# A fitted model's guesses for real and hypothetical materials

melt-quenched amorphous AlLaTeYON (19.9 at.% Al, 9.9 at.% La, 7.9 at.% Te, 3.7 at.% Y, 44 at.% O and 14.7 at.% N) by ML-r²SCAN with HSE06's shift (remark: a learned potential made the glass; this method failed a lab check) → estimated Tauc optical gap 3.65 eV
Sc2ZrO5 (space group Cmcm) by ML-r2SCAN → electronic dielectric constant 3.93